formula & space group & method & result \\
\hline
monoclinic BeZrO3 & P2_1/m & ML-DFT (r2SCAN) & ε_elec from r2SCAN 3.89 \\
monoclinic IrSi3As3 & P2_1 & ML-hybrid DFT (HSE06) & ε_∞ 14.0 \\
strontium fluorapatite (Sr5(PO4)3F) & - & ML-hybrid DFT (HSE06) & ε_∞ 2.63 \\
RaMg5As4 & P-3m1 & ML-DFT (r2SCAN) & ε_∞ 8.6 \\
cubic Zn2Ge3O8 & P4_332 & ML-r2SCAN0 & ε_∞ 3.34 \\
orthorhombic InAsO3 & Pnma & ML-PBE0 & ε_∞ 4.35 \\
cubic ordered CdTe0.125S0.875 & F-43m & ML-hybrid DFT (HSE06) & ε_∞ 5.51 \\
monoclinic NaGeTaO5 & C2/c & ML-DFT (r2SCAN) & ε_∞ 3.66 \\
tetragonal CdFe2Te4 & I-42m & ML-DFT (r2SCAN) & ε_elec from r2SCAN 11.1 \\
Mn3TeO8 & P1 & ML-hybrid DFT (HSE06) & ε_∞ 5.77 \\
trigonal Ra3In2MoO9 & P-3m1 & ML-DFT (r2SCAN) & ε_∞ 4.92 \\
rhombohedral HgBi2Te4 & R-3m & ML-hybrid DFT (HSE06) & ε_∞ 20.4 \\
monoclinic LiNO2·H2O & P2_1/c & ML-DFT (r2SCAN) & ε_elec from r2SCAN 2.29 \\
monoclinic Rb2CdPAu2S6 & C2/m & ML-hybrid DFT (HSE06) & ε_∞ 4.56 \\
monoclinic CsLuGe3Se6 & Pm & ML-DFT (r2SCAN) & ε_elec from r2SCAN 6.63 \\
orthorhombic SrFeOS & Cmc2_1 & ML-hybrid DFT (HSE06) & ε_∞ 4.61 \\
cubic Mg5Zn35Te16Se24 & F-43m & ML-DFT (r2SCAN) & ε_∞ 6.77 \\
hexagonal Gd12Ta12CrMo7N48 & P-6c2 & ML-PBEsol+U, on the structure from r2SCAN & ε_∞ 12.2 \\
trigonal Cu4Ta2O9 & P-3c1 & ML-hybrid DFT (HSE06) & ε_∞ 5.02 \\
triclinic NiF2 (nickel fluoride) & P1 & ML-hybrid DFT (HSE06) & ε_∞ 2.44 \\
monoclinic Ac2CuMnO6 & C2/m & ML-r2SCAN+U and HSE06 & ε_∞ 5.66 \\
trigonal K3NaMo2O8 & P-3m1 & ML-hybrid DFT (HSE06) & ε_∞ 2.62 \\
BeAl2SiAs4 & I-42m & ML-DFT (r2SCAN) & ε_elec from r2SCAN 9.0 \\
Ni7Ga2O10 & Pa-3 & ML-hybrid DFT (HSE06) & ε_∞ 4.63 \\